Rough figures, taken from calculations and perturbed at random.

When substitutional Se on the Sb site at the InAs/GaSb(001) interface (1.33×10¹⁴ cm⁻²) is treated with approximate HSE06, the ΔE (substituting for Sb in bulk GaSb, relative to the main interface site) is 0.23 eV.
With exchange and correlation described by approximate r2SCAN, the pair binding energy (Sc_Hf′ + Y_Hf′ -> (Sc_Hf-Y_Hf)′′, energy released on pairing) for a scandium–yttrium defect pair (Sc_Hf–Y_Hf) in monoclinic HfO2 (P21/c) is about 0.43 eV.
The Φ_Bp that approximate r2SCAN+rVV10 with HSE06 band edges assigns to a trigonal Ta2C(01-11)/rhombohedral CuAlO2(01-12) stack (remark: this method failed a lab check: a barrier's change between two metals on one substrate) is 1.97 eV.
In approximate r2SCAN+rVV10 with HSE06 band edges, the conduction band offset (PtTeSe relative to WSSe) associated with PtTeSe on WSSe is -0.8 eV.
The value we adopt for the approximate r2SCAN pair binding energy (La_Hf′ + H_i′ -> (La_Hf-H_i)′′, energy released on pairing) of a lanthanum–hydrogen defect pair (La_Hf–H_i) in ordered Hf0.5Zr0.5O2 (Pc, ordered alloy) is 0.63 eV.
Within approximate r2SCAN with HSE06 band edges, the Φ_Bn for a PdGa/diamond(110) Schottky junction (remark: this method failed its lab check) comes to 4.32 eV.
Based on approximate HSE06 + spin-orbit coupling, the conduction band offset (GaAs relative to Zn0.8125Mg0.1875S0.1875Se0.8125) for Zn0.8125Mg0.1875S0.1875Se0.8125/GaAs on Ge(110) (remark: this method failed a lab check: barrier for electrons) is estimated at about -0.43 eV.
The approximate r2SCAN (0 0 1) in-plane migration barrier for arsenic interstitial migration in MoS2 (P63/mmc, bulk 2H, charge state 0, unpaired electrons: 1) (remark: r2SCAN's barrier changed by -0.16 eV from the smaller supercell to the larger, so it may not be converged in the cell's size; By r2SCAN's final energies the form with 3 unpaired electrons is 0.04 eV lower, but its own barrier failed a test) is 0.1 eV.
Approximate HSE06 predicts the pair binding energy (neutral defects, energy released on pairing) for F on O's site next to N on O's site in anatase TiO2 (I41/amd) to be 2.68 eV.
